Estimates for ideal, clean interfaces

ML-r2SCAN+rVV10 predicts that the TiB2(0001)/CoSi2(110) interface has a work of separation of 5.2 J/m².
ML-r2SCAN+rVV10 gives the SrHg(111)/Pt3Ge(101) interface a work of separation of 2.4 J/m².
ML-r2SCAN+rVV10 predicts that the SnF3(100)/IrAs3(100) interface has a work of separation of 0.3 J/m².
ML-r2SCAN+rVV10 gives P-31m Ta2N(10-10) on R-3 BaSnF6(01-12) (remark: this method failed a lab check: work of separation) a work of separation of 1.8 J/m².
ML-r2SCAN+rVV10 gives the HfMo2(111)/Ti6O(10-10) interface a work of separation of 5.2 J/m².
ML-r2SCAN+rVV10 gives P-3m1 Sb2Te(0001) on I-42m Cu2WS4(001) (remark: this method failed a lab check: work of separation) a work of separation of 0.3 J/m².
ML-r2SCAN+rVV10 gives I4/mmm WSi2(001) on P-6m2 TaN(10-10) a work of separation of 2.1 J/m².
ML-r2SCAN+rVV10 gives Pnma GeSe(001) on I-42d CuGaS2(110) a work of separation of 0.5 J/m².
ML-r2SCAN+rVV10 gives the PtIn2(111)/CdTe(111)A interface (remark: this method failed a lab check: work of separation) a work of separation of 0.9 J/m².
ML-r2SCAN+rVV10 predicts that the Rh2P(100)/LaRu2(100) interface has a work of separation of 4 J/m².
ML-r2SCAN+rVV10 gives the Co2Al9(001)/MgRh2O4(100) interface (remark: this method failed a lab check: work of separation) a work of separation of 5.5 J/m².
ML-r2SCAN+rVV10 gives the HfB2(10-11)/ScF3(100) interface (remark: this method failed a lab check: work of separation) a work of separation of 0.9 J/m².
ML-r2SCAN+rVV10 predicts that the Na(110)/NdSe(100) interface has a work of separation of 0.5 J/m².
ML-r2SCAN+rVV10 predicts that the ZrTe5(010)/Cs2S3(110) interface (remark: this method failed a lab check: work of separation) has a work of separation of 0.2 J/m².
ML-r2SCAN+rVV10 gives the ScAl3(111)/NiSi2(111) interface a work of separation of 2.1 J/m².
ML-r2SCAN+rVV10 gives Pm-3m BaSnO3(110) on F-43m InP(100) a work of separation of 1.4 J/m².
ML-r2SCAN+rVV10 predicts that the Hf2Ge(101)/Sm2O2Te(103) interface (remark: this method failed a lab check: work of separation) has a work of separation of 1.6 J/m².
ML-r2SCAN+rVV10 gives the TiRu(111)/Zr2Se(010) interface a work of separation of 3.9 J/m².
ML-r2SCAN+rVV10 gives P4/mcc NbTe4(110) on P42/mnm ZnF2(100) (remark: this method failed a lab check: work of separation) a work of separation of 0.3 J/m².
ML-r2SCAN+rVV10 predicts that the Ni5Ge3(100)/AgGaTe2(101) interface (remark: this method failed a lab check: work of separation) has a work of separation of 1.8 J/m².
ML-r2SCAN+rVV10 predicts that Zr(0001) on Sr-ended SrZrO3(010) (orthorhombic perovskite structure) (remark: this method failed a lab check: a work of adhesion's change between two substrates) has a work of separation of 1.7 J/m².
ML-r2SCAN+rVV10 predicts that the SrHg(110)/LiPd(0001) interface has a work of separation of 2.4 J/m².
ML-r2SCAN+rVV10 gives the ZrS(001)/V(100) interface a work of separation of 2.5 J/m².
ML-r2SCAN+rVV10 predicts that the BaAg5(10-10)/TbZn(100) interface has a work of separation of 2.2 J/m².